Estimates, from a fitted model

# ML-estimated static permittivity; ML-estimated band gap [eV]
SnFe0.8V3.2S8 = 16.3 0.30